# A fitted model's guesses

Task: estimate the ML-RPBE result for the monoclinic TiPd4Pt (201) surface [C2/m].
Answer: DFT (RPBE) adsorption energy for H* -0.39 eV

Q: What does ML-r²SCAN+rVV10 give for cubic manganese bismuth selenide [Fd-3m]?
A: The predicted energy gap is 1.37 eV.

Task: estimate the ML-r²SCAN+rVV10 result for a film of hexagonal Ru(0001) on orthorhombic Sr3Sn2O7(100) (remark: this method failed a lab check).
Answer: work of separation per unit area 0.97 J/m2

Q: What does ML-r²SCAN give for the orthorhombic CrTaGe2 (101) surface [Pnma]?
A: The surface formation energy is 1.34 J/m2.

Q: What does ML-GGA-PBEsol give for orthorhombic Y4Cu3In [Pmm2]?
A: The incompressibility is 69 GPa.

Q: What does ML-r²SCAN give for monoclinic Hf3PdGa [C2/m]?
A: The ħω_p is 2.87 eV.

Task: estimate the ML-r²SCAN result for the Cu–Zn antisite pair in tetragonal Hf9Zn2Cu3Mo [I4/mmm] (charge: 0).
Answer: E_f (close antisite pair) -0.04 eV

Q: What does ML-r²SCAN+rVV10 give for a Ca(111) coating on Pt2Si(112) (ThH2 structure) (remark: this method failed a lab check)?
A: The interface separation energy is 2.91 J/m2.

Q: What does ML-r²SCAN with HSE06 band edges give for NiAs on Ge(001) (remark: this method failed a lab check)?
A: The n-SBH is 0.60 eV.

Task: estimate the ML-r²SCAN+rVV10 with HSE06 band edges result for cubic KBr(100) deposited on cubic ZnSe2(100).
Answer: valence band lineup (KBr measured from ZnSe2) -1.60 eV

Q: What does an ML model of the study of adsorption in HSE06 (starting from r²SCAN's structures) give for the tetragonal ZnGa2TiN4 (102) surface [I-42m]?
A: The O adsorption energy (HSE06) is 1.25 eV.

Task: estimate the ML-r²SCAN+rVV10 result for a film of cubic Ca2Ta2O7(110) on hexagonal YCuO2(11-20) (remark: this method failed a lab check).
Answer: work of separation per unit area 1.37 J/m2